Read every value below as a machine-learned estimate of what the stated method would give, not as a calculation or measurement. Some random noise has been added.

Result for a single Ru interstitial and Na at a site normally held by Ge side by side in SiGe, ordered as zinc blende (the real alloy is random) (remark: all defects neutral), ML-estimated HSE06 level, pair binding energy: 2.81 eV.
For the first-neighbour pair formed by substitutional H on the O site and substitutional Ge on the Sc site in bixbyite Sc2O3, the neutral-state binding energy at the ML-estimated HSE06 level of theory is about 2.1 eV.
For the separation energy per unit area (after relaxation, impurity kept on the side that minimizes the energy) of a layer of Au(111) on a substrate of C40-type TaSi2(10-11) with an amount of S equivalent to 1 ML sandwiched between them (remark: not checked against measurements), ML-estimated r2SCAN yields 0.2 J/m².
The relaxed separation work obtained with ML-estimated r2SCAN for Al(001)/ZrO2(100) (polar orthorhombic hafnia structure) with S at 7.8 atoms per nm² between film and substrate (remark: not checked against measurements) is 0.7 J/m2.
What does ML-estimated HSE06 give for the neutral-pair binding energy of the 1NN complex of Ba occupying one Hf site with a single Mo interstitial in hafnon, HfSiO4? 7.1 eV.
[ML-estimated r2SCAN] The impurity-modified work of separation for the interface between Zn(0001) and C-ended WC(0001) (tungsten carbide structure) containing C at 0.44 monolayer coverage (remark: not checked against measurements) is 0.87 J/m².
If ML-estimated HSE06 is used for a pair of adjacent defects in SiGe comprising substitutional Sn on the Si site and Fe occupying one Ge site (remark: all defects neutral), the resulting defect-pair binding energy is 0.32 eV.
Based on ML-estimated HSE06, the pairing energy (isolated neutral defects minus neutral pair, positive if bound) for a defect pair in SiGe, ordered as zinc blende (the real alloy is random) with substitutional Hf on the Si site next to a single Fe atom replacing Si is estimated at about 0.3 eV.
The table lists the ML-estimated r2SCAN+rVV10 work of separation (relaxed separated slabs minus the joined interface, per unit area, with the impurity on its preferred side) for the W(110)/Co-ended CoSi(111) (FeSi structure) junction incorporating 3.0e14 atoms/cm² of F (remark: this method has passed no lab check, and failed one on pairs that react) as 3.0 J/m².
In this work, the relaxed work of separation (cost per unit area of detaching the film, with the impurity on the more favourable face) for Cu(001) on V2O5(001) (shcherbinaite structure) with 7.3 atoms/nm² of Ti where the two meet (remark: not checked against measurements) at the ML-estimated r2SCAN level is 1.4 J/m2.
We consider an interface between PtZn and Si(001) containing Hf at an interstitial site (remark: an idealized interface), for which the ML-estimated r2SCAN interface segregation energy is -2.7 eV.
With ML-estimated r2SCAN, the interface segregation energy for the Cl_i defect at the Si(110) face beneath a layer of Ca5Ge3 (remark: an idealized interface) is about -7.0 eV.
Question: For the Cr(110)/TaN(110) (rock salt structure) interface with 9.8 O atoms per square nanometre (remark: not checked against measurements), what is the relaxed separation work (lower of the values for leaving the impurity on the film or on the substrate) in ML-estimated r2SCAN? Answer: 1.5 J/m2.
According to ML-estimated r2SCAN, the dopant segregation energy for an interface between Re (hcp) and Si(111) containing the F interstitial (remark: an idealized interface) equals -1.5 eV.
Checked the ML-estimated HSE06 defect binding energy (pair and separate parts all uncharged, positive means bound) for the 1NN complex of H substituting for As with a single Zn interstitial in AlAs and got 2.4 eV.
